Estimates for ideal, clean interfaces

1. Ni3Ge(111) deposited on Rb2Se(111): ML-estimated r2SCAN+rVV10 (remark: this method failed a lab check: work of separation) work of separation 0.5 J/m²
2. Pmmn Cu3Al(021) on Fm-3m Ac(111): ML-estimated r2SCAN+rVV10 work of separation 2.5 J/m²
3. YGe3(010) deposited on Ta4AlC3(0001): ML-estimated r2SCAN+rVV10 work of separation 4.4 J/m²
4. Pb(001)/B-terminated W2B(001): ML-estimated r2SCAN+rVV10 (remark: this method has passed no lab check, and failed one on pairs that react) work of separation 1.4 J/m²